Surrogate-model predictions

We ran ML-predicted r2SCAN+rVV10 on a film of monoclinic SrNb$_2$O$_6$(010) on cubic ZnSe(110) and found that its work of separation is 0.53 J/m².
We ran ML-predicted r2SCAN+rVV10 on a film of rhombohedral MoB$_2$(10-14) on cubic TaC(100) and found that its work of separation is 2.52 J/m².
When a film of hexagonal VB$_2$(10-11) on orthorhombic GeS(100) is calculated with ML-predicted r2SCAN+rVV10 (remark: this method failed a lab check: work of separation), the work of separation is 0.82 J/m².
When a film of anti-ThCr2Si2-type Gd$_2$BiO$_2$(001) on tetragonal Nb$_5$Ge$_3$(110) is calculated with ML-predicted r2SCAN+rVV10, the work of separation is 2.89 J/m².